hafnia (No. 186), Al-for-Hf substitution, at the chemical potential limit most favorable to the defect
functional: ML-r2SCAN+rVV10 with HSE06 band edges
remark: further charges may be stable
energy of formation for net charge 0 with the electron chemical potential at the VBM: 2.69 eV

Fe$_2$Co$_3$Ag (No. 65)
functional: ML-r²SCAN
net magnetization: 1.899 μ_B/atom

Li6HfIn2NiO9 (P2/m)
functional: ML-r²SCAN
estimated smallest direct band-gap energy E$_g$,dir: 2.92 eV

La$_3$Mg$_2$P$_4$ (No. 12)
functional: ML-r2SCAN+rVV10
atomization energy per atom with SOC: 4.80 eV per atom

Sr$_{15}$Hg$_6$Ir$_2$Ru (No. 131)
functional: ML-r²SCAN
specific heat at constant volume at 298 K: 0.195 kJ/(kg K)

Ti2ReB6 (Pbam)
functional: ML-r²SCAN
longitudinal speed of sound: 9.08 km s⁻¹

SrYGa3GeO9 (P-42m)
functional: ML-r²SCAN
maximum longitudinal piezoelectric stress coefficient: 0.41 C/m2

monoclinic Nb$_2$Se$_3$(10-1) covered by rhombohedral Sb(0001)
functional: ML-r2SCAN+rVV10
work function difference (Sb minus Nb$_2$Se$_3$): -0.56 eV